Output of a DFT surrogate for known or invented materials (not first-principles results)

Within ML-r2SCAN, the FeNi/amorphous zirconia interface (remark: a learned potential made the glass; this method failed a lab check) is found to have a Φm,eff of 4.34 eV.
amorphous In0.53Ga0.34Sn0.13O1.565 was studied in ML-r2SCAN+rVV10 (remark: a learned potential made the glass), where its density equals 6.37 g cm⁻³.